Estimated by a model fitted to DFT

- rutile TiO2 in P42/mnm, Ga on Ti's site next to Si on Ti's site: ML-estimated HSE06 E<sub>b</sub> (energy cost of separating the pair) for neutral defects 0.25 eV